Surrogate-model predictions

zincblende zinc(II) selenide (F-43m, no. 216), migration of the phosphorus interstitial, -1 charge state / surrogate DFT (r2SCAN) / migration barrier: 0.8 eV
anatase titania (I4_1/amd, no. 141), vacancy-assisted diffusion of substitutional iron on titanium sites, -3 charge state / ML-estimated hybrid DFT (HSE06) / migration barrier: 2.25 eV
tetragonal zirconium dioxide (P4_2/nmc, no. 137), migration of the nickel interstitial, +1 charge state / ML-estimated DFT (r2SCAN) / migration barrier: 1.69 eV
bixbyite yttria (Ia-3, no. 206), vacancy-assisted diffusion of substitutional hafnium on yttrium sites, -2 charge state / ML-estimated DFT (r2SCAN) / migration barrier: 2.88 eV
GaSb (F-43m), Ni migration by the vacancy mechanism, zinc-blende, on Ga's site, paired with a vacancy of Ga, charge -2 / ML-estimated hybrid DFT (HSE06) / migration barrier: 1.72 eV
β-gallium(III) oxide (C2/m, no. 12), vacancy-assisted diffusion of substitutional antimony on gallium sites, -1 charge state / ML-predicted hybrid DFT (HSE06) / migration barrier: 3 eV
wurtzite aluminum nitride (P6_3mc, no. 186), migration of the tantalum interstitial, +5 charge state / ML-predicted hybrid DFT (HSE06) / migration barrier: 2.22 eV
zincblende indium(III) phosphide (F-43m, no. 216), migration of the carbon interstitial, -2 charge state / ML-predicted DFT (r2SCAN) / migration barrier: 1.38 eV
β-silicon nitride (P6_3/m, no. 176), migration of the phosphorus interstitial, +3 charge state / ML-predicted DFT (r2SCAN) / migration barrier: 0.72 eV
AlAs (F-43m), Ge migration by the interstitial mechanism, zinc-blende, charge +2 / ML-predicted DFT (r2SCAN) / migration barrier: 1.43 eV
polar orthorhombic hafnia (Pca2_1, no. 29), migration of the ruthenium interstitial, +1 charge state / ML-DFT (r2SCAN) / migration barrier: 2.56 eV
InGaZnO4 (P2/m), Ta migration by the interstitial mechanism, ordered crystalline, charge +3 / ML-hybrid DFT (HSE06) / migration barrier: 1.58 eV
3C-silicon carbide (F-43m, no. 216), vacancy-assisted diffusion of substitutional magnesium on carbon sites, -1 charge state / ML-hybrid DFT (HSE06) / migration barrier: 5.19 eV
GaAs (F-43m), Fe migration by the vacancy mechanism, zinc-blende, on Ga's site, paired with a vacancy of Ga, charge -2 / estimated hybrid DFT (HSE06) / migration barrier: 2.04 eV
zircon-type ZrSiO4 (I4_1/amd, no. 141), migration of the tantalum interstitial, neutral / ML-estimated hybrid DFT (HSE06) / migration barrier: 0.69 eV
BeO (P63mc), Hf migration by the vacancy mechanism, wurtzite, on Be's site, paired with a vacancy of Be, charge 0 / ML-hybrid DFT (HSE06) / migration barrier: 2.38 eV
zincblende zinc sulphide (F-43m, no. 216), migration of the tungsten interstitial, +4 charge state / ML-DFT (r2SCAN) / migration barrier: 1.47 eV
zircon-type hafnium orthosilicate (I4_1/amd, no. 141), migration of the germanium interstitial, -2 charge state / ML-DFT (r2SCAN) / migration barrier: 0.76 eV
zincblende boron nitride (F-43m, no. 216), vacancy-assisted diffusion of substitutional sodium on boron sites, -5 charge state / surrogate hybrid DFT (HSE06) / migration barrier: 3.33 eV
θ-aluminum oxide (C2/m, no. 12), vacancy-assisted diffusion of substitutional tantalum on aluminum sites, -1 charge state / ML-predicted hybrid DFT (HSE06) / migration barrier: 2.82 eV
cuprite copper(I) oxide (Pn-3m, no. 224), migration of the silicon interstitial, -2 charge state / ML-predicted DFT (r2SCAN) / migration barrier: 0.69 eV
bixbyite indium(III) oxide (Ia-3, no. 206), migration of the tin interstitial, +2 charge state / ML-DFT (r2SCAN) / migration barrier: 1.42 eV
rhombohedral lithium tantalate (R3c, no. 161), migration of the selenium interstitial, +6 charge state / estimated DFT (r2SCAN) / migration barrier: 3.41 eV
zincblende cadmium telluride (F-43m, no. 216), vacancy-assisted diffusion of substitutional carbon on tellurium sites, +2 charge state / ML-estimated DFT (r2SCAN) / migration barrier: 1.44 eV